Approximate values from a learned model.

When a Ta(100) [Im-3m]/MnS(100) [Fm-3m] stack is calculated with ML-r²SCAN+rVV10 with HSE06 band edges (remark: this method failed a lab check), the electron barrier height is 1.2 eV.